Formula & Space group & Functional & Shear modulus [GPa] \\
\hline
Ta6Nb14CoSnB4 & Pmn21, No. 31 & ML-r²SCAN & 97 \\
Ca3La3Bi5P & P4/mbm & ML-r²SCAN+rVV10 & 24 \\
Bi(H2IO2)3·H2O & P-1 & ML-r²SCAN+rVV10 & 9 \\
TiNiAl & Imma, No. 74 & ML-r²SCAN & 97 \\
ZnGaSn & F-43m, No. 216 & ML-r²SCAN & 10 \\
Nd6Hf5Zr10Al3C15 & P4/mmm, No. 123 & ML-r²SCAN & 98 \\
AlV2S4 & C2/c & ML-r²SCAN & 55 \\
ZrWAl6 & P4/mmm, No. 123 & ML-r²SCAN & 101 \\
Ag2CdSnSe3S & P1 & ML-r²SCAN+rVV10 & 12 \\
Hf7C6 & P-3m1, No. 164 & ML-r²SCAN & 156 \\
CuAg6 & I4/mmm, No. 139 & ML-r²SCAN & 30 \\
Ba2LuFeO6 & Fm-3m, No. 225 & ML-r²SCAN+U & 93 \\
Sr2(NO3)(OH)3 & P-62m, No. 189 & ML-r²SCAN+rVV10 & 22 \\
LaY4Co3As8 & P63/mcm, No. 193 & ML-GGA-PBEsol & 54 \\
La8Ir24Au15Al & Cmm2, No. 35 & ML-r²SCAN & 68 \\
Ba3Mo2VO9 & P63mc & ML-r²SCAN & 74 \\
RbSr2IO6 & R-3m, No. 166 & ML-r²SCAN & 32 \\
BaSb2Se4 & Pmmn, No. 59 & ML-r²SCAN & 12 \\
BaGd2B6Rh6C3 & C2, No. 5 & ML-r²SCAN & 63 \\
Al2VO4 & P-3m1 & ML-r²SCAN+U+rVV10 & 63 \\
Na3Mn5Mo3C2O21 & P3, No. 143 & ML-r²SCAN+U & 30 \\
Ca4Ta2O9 & P-3c1 & ML-r²SCAN & 57 \\
LiTiMoO4 & Cmcm, No. 63 & ML-r²SCAN+U & 50 \\
Ga2AsTe4 & P4/nnc, No. 126 & ML-r²SCAN & 16 \\